compound; symmetry; functional; result
Hg3OBr4; P213; ML-r²SCAN; predicted band-gap energy (incl. SOC) 1.60 eV
LuAu4; I4/m; ML-r²SCAN; compressional wave velocity 3.22 km/s
Ge10H16I3HgLi; P-1; ML-r²SCAN+rVV10; predicted spin-orbit-corrected direct band-gap energy 2.14 eV
HfThO4; P21212; ML-r²SCAN; hydrostatic d coefficient magnitude 0.07 pC/N